Surrogate-model predictions for known or invented materials (not simulated directly):

We ran ML-r²SCAN on YInAl (Pnma, orthorhombic) and found that its permittivity at 633 nm (ε1) is 3.6. We ran ML-r²SCAN on Sc2Nb3Ge3 (P63/mcm, hexagonal) and found that its permittivity at 633 nm (ε1) is 4.4. We ran ML-r²SCAN on Ca3GaGe12 (P4/mmm, tetragonal) and found that its permittivity at 633 nm (ε1) is -29.9. We ran ML-r²SCAN on Ba2CaHg3Ge4 (P-4m2, tetragonal) and found that its permittivity at 633 nm (ε1) is 2.9. When LiNiCuSn (F-43m) is calculated with ML-r²SCAN, the permittivity at 633 nm (ε1) is -2.2. We ran ML-r²SCAN on WPd3 (Cmmm, orthorhombic) and found that its permittivity at 633 nm (ε1) is -2.4. We ran ML-r²SCAN on Sc6Al4Zn8Pt9 (I-4, tetragonal) and found that its permittivity at 633 nm (ε1) is -5.6. When NiRuTe4 (P21/c, monoclinic) is calculated with ML-r²SCAN, the permittivity at 633 nm (ε1) is 14.2. When Ca3Ni2Rh2Se4 (P-3m1, trigonal) is calculated with ML-r²SCAN, the permittivity at 633 nm (ε1) is 4.6. When Mn3Al8Fe21Pt32 (P3c1, trigonal) is calculated with ML-r²SCAN, the permittivity at 633 nm (ε1) is -1.0. We ran ML-r²SCAN on YZrV2Sb2 (C2/m, monoclinic) and found that its permittivity at 633 nm (ε1) is 5.5. We ran ML-r²SCAN on YMgPdGa (F-43m) and found that its permittivity at 633 nm (ε1) is -4.6. We ran ML-r²SCAN on ordered Zr0.5Ti0.5Hg (P4/mmm, tetragonal) and found that its permittivity at 633 nm (ε1) is 0.7. We ran ML-r²SCAN on La4Cu4Ge3Pt (Fmmm, orthorhombic) and found that its permittivity at 633 nm (ε1) is -0.2. We ran ML-r²SCAN on MnRuRhGa (F-43m, cubic) and found that its permittivity at 633 nm (ε1) is 5.0. We ran ML-r²SCAN on TbMo6Te8 (R-3, rhombohedral) and found that its permittivity at 633 nm (ε1) is 18.6. We ran ML-r²SCAN on Y4TaC4 (P-1, triclinic) and found that its permittivity at 633 nm (ε1) is 6.7. When Sr3Eu9Zn6As16S2 (P63/m, hexagonal) is calculated with ML-r2SCAN+rVV10, the permittivity at 633 nm (ε1) is 10.1. We ran ML-r²SCAN on La3UGa8NiSn2Pt7 (I-4m2, tetragonal) and found that its permittivity at 633 nm (ε1) is -2.1. We ran ML-r²SCAN on Ca2MgPd2 (Immm, orthorhombic) and found that its permittivity at 633 nm (ε1) is -6.6. When VFeCoGe (F-43m, cubic) is calculated with ML-r²SCAN, the permittivity at 633 nm (ε1) is 21.3. We ran ML-r²SCAN on Sc5BN4 (I4/m) and found that its permittivity at 633 nm (ε1) is 1.8. We ran ML-r2SCAN+rVV10 on Nd3MoSb5 (P63/mcm, hexagonal) and found that its permittivity at 633 nm (ε1) is 7.4. When La2Sn3Al5 (Ibam, orthorhombic) is calculated with ML-r²SCAN, the permittivity at 633 nm (ε1) is -5.0. When CaY10Al11Zn4Ga2 (I4/mcm, tetragonal) is calculated with ML-r²SCAN, the permittivity at 633 nm (ε1) is -1.3. When FeCu (Cmcm, orthorhombic) is calculated with ML-r²SCAN, the permittivity at 633 nm (ε1) is -6.4. We ran ML-r²SCAN on Mg3Hf2Ga4 (C2/m) and found that its permittivity at 633 nm (ε1) is 3.5. When Ba2IrAlN (P4/mmm, tetragonal) is calculated with ML-r2SCAN+rVV10, the permittivity at 633 nm (ε1) is -2.7. We ran ML-r²SCAN on Li15La6YAg2Au17 (P-6, hexagonal) and found that its permittivity at 633 nm (ε1) is -10.5. When NiPtZnCu (P4mm) is calculated with ML-r²SCAN, the permittivity at 633 nm (ε1) is -8.4. We ran ML-r2SCAN+rVV10 on MgAl3Bi2 (I41/amd, tetragonal) and found that its permittivity at 633 nm (ε1) is -11.1. When Pt2Si (P-62m, hexagonal) is calculated with ML-r²SCAN, the permittivity at 633 nm (ε1) is 9.4.